According to ML-r2SCAN, tetragonal Co4MnZn6 (#121) has a minimum unscreened plasma frequency of 3.62 eV.